ML-DFT-r2SCAN gives the Cd2SeTe(001)–WC interface an interface energy of 2.47 J/m².
ML-DFT-r2SCAN predicts that the AlAs(110)–PtCoO2 interface has an interface energy of -3.37 J/m².
ML-DFT-r2SCAN gives the Ga2AsSb(001)–La2Sb interface an interface energy of -1.20 J/m².
ML-DFT-r2SCAN gives the CdSe(0001)–Li interface an interface energy of -4.04 J/m².
ML-DFT-r2SCAN gives the In2AsP(110)–NbB interface an interface energy of 1.38 J/m².
ML-DFT-r2SCAN predicts that the AlAs(110)–VP4 interface has an interface energy of 1.21 J/m².
ML-DFT-r2SCAN predicts that the Ga2AsP(001)–HfSn interface has an interface energy of 0.26 J/m².
ML-DFT-r2SCAN predicts that the 4H-SiC(0001)–ZrGe interface has an interface energy of 1.98 J/m².
ML-DFT-r2SCAN predicts that the AlGaAs2(001)–Sc3FeC4 interface has an interface energy of -0.21 J/m².
ML-DFT-r2SCAN predicts that MoN on InGaAs2(110) has an interface energy of -2.01 J/m².
ML-DFT-r2SCAN gives IrTe2 on β-Ga2O3(001) an interface energy of 1.49 J/m².
ML-DFT-r2SCAN gives the H-terminated diamond(111)–Be interface an interface energy of 0.78 J/m².
ML-DFT-r2SCAN predicts that the O-terminated diamond(001)–RhIn interface has an interface energy of -1.62 J/m².
ML-DFT-r2SCAN gives ScPd3 on β-Ga2O3(-201) an interface energy of -0.67 J/m².
ML-DFT-r2SCAN gives the 4H-SiC(0001)–Ti3Pd5 interface an interface energy of 1.50 J/m².
ML-DFT-r2SCAN predicts that the InGaP2(110)–WGe2 interface has an interface energy of 1.15 J/m².
ML-DFT-r2SCAN predicts that the β-Ga2O3(-201)–HfW2 interface has an interface energy of -2.71 J/m².
ML-DFT-r2SCAN gives the c-BN(001)–Nb3Au interface an interface energy of 3.35 J/m².
ML-DFT-r2SCAN gives IrSi on AlAs(001) an interface energy of 1.36 J/m².
ML-DFT-r2SCAN predicts that TiRu on AlP(110) has an interface energy of 1.23 J/m².
ML-DFT-r2SCAN predicts that TiCu on Si(001), with segregated Pt has an interface energy of -0.58 J/m².
ML-DFT-r2SCAN predicts that TaS2 on CdS(0001) has an interface energy of 0.52 J/m².
ML-DFT-r2SCAN predicts that the β-Ga2O3(100)–Ru2Si interface has an interface energy of 1.75 J/m².
ML-DFT-r2SCAN predicts that the c-BN(110)–ZrNi2Ga interface has an interface energy of 3.25 J/m².